Estimates only: a machine-learned model predicted what each named method would give, and no value below is a calculation or measurement. Some random noise has been added.

For one vanadium atom in an interstitial position sitting between the Zr2Si film and the SiGe(110) surface (remark: an idealized interface), we find the surrogate r2SCAN segregation energy (negative when the best interface site is more stable than a site inside the semiconductor) to be -2.4 eV.
If you need the segregation energy (best interface site versus semiconductor bulk, negative values favour pile-up) for a single Se atom replacing Si at the SiGe(001) face beneath a layer of NiSi2 (remark: an idealized interface), surrogate r2SCAN gives about -1.25 eV.
With surrogate r2SCAN, the interfacial dopant segregation energy for interstitial Sc at the interface that SiGe(001) forms with V3Si (remark: an idealized interface) is -1.92 eV.
The table lists the surrogate r2SCAN best-site segregation energy (interface minus semiconductor interior) for interstitial Cu at the Si(110) face beneath a layer of Rh2Si (remark: an idealized interface) as about -1.2 eV.
The segregation energy (minimum dopant energy over interface sites minus its energy within the semiconductor) for an interface between ZrVSi and SiGe(110) containing Se on a host lattice site (remark: an idealized interface), according to surrogate r2SCAN, is -3.1 eV.
Our surrogate r2SCAN estimate of the segregation energy (minimum dopant energy over interface sites minus its energy within the semiconductor) for an interstitial Zn atom at the interface that Si(110) forms with Pd (remark: an idealized interface) is about -2.1 eV.
The surrogate r2SCAN prediction for the segregation energy (best interface site versus semiconductor bulk, negative values favour pile-up) of a single N atom replacing Si at the junction of YSb (rock salt) and Si(001) (remark: an idealized interface) is -2.24 eV.
According to surrogate r2SCAN, the segregation energy per atom (most stable interface position minus a position inside the semiconductor) for an interface between Bi (arsenic type) and Ge(111) containing Se on the Ge sublattice (remark: an idealized interface) equals about -1.62 eV.
Next is Be at a site normally held by Si at the interface between amorphous Hf2La2O7 and Si(001) (remark: an idealized interface; a learned potential made the glass), where surrogate r2SCAN puts the interfacial segregation energy at -1.0 eV.
With the surrogate r2SCAN functional, the interface segregation energy for Mg on the Si sublattice in the interfacial region of Zr5Pb3/Si(001) (remark: an idealized interface) works out to -2.6 eV.
